Estimates, from a fitted model

# ML-estimated static dielectric constant; ML-estimated fundamental gap [electron-volts]; ML-estimated bulk modulus K [GPa]
Sr2LaSbO6 (space group P21/c): 18 4.00 127
AgTa0.26Nb0.74O3: 260 2.78 151
SbAu3Se8S21: 9 1.66 12.8
Eu2Ho2Nb2Co4O15: 23 2.34 158
Ba5V3TaO15 (space group P-3m1): 14 3.17 66
NaC2S2N2H4Br: 5.3 3.20 11.0
In(BS2)3: 9 2.68 24.5
Ba2Mn(BiO3)2: 28 1.93 70
EuTiNbO6: 34 3.50 160
Bi8EuMn2Se15: 58 0.50 40.6
Li0.85Ag0.15F: 7.9 6.02 64
MnO2.1384S0.0216H0.32: 14 1.55 100
Sr3MnNb2O9: 40 2.41 144
CsGa2As5O16: 7.4 4.56 51
NaGdH2Mo2O9: 9 3.80 56
K0.91Na0.09Br: 5.0 7.04 15.6
BaEr2As2O7 (space group R32): 12 3.81 76
EuTaSe2S8: 11 1.32 23.7
Ho3ONSe2: 17 2.36 88
TaO2Cl (tantalum dioxychloride): 30 3.74 61
NdBi5I2O8: 30 1.89 60
Ba2Si2CuS7 (space group P-421m): 9 3.03 46.0
Ba0.6Mg0.4O: 16 5.06 86
Sr2CaZn2(BiO4)2: 20 2.98 72
Mn0.37Nb0.63Al2N4: 13 2.52 179
Ge(Eu3S5)4: 16 1.71 68
TiSe0.15O1.85: 45 1.82 161
Ba3As4W2O19: 11 3.82 59
Ce2SeS2: 15 1.67 68
Ni0.46Cu0.54La2O4: 25 2.18 128
GaPH9C3OF3: 4.4 5.77 11.1
La1.83Y0.17Zr2O7: 29 4.99 166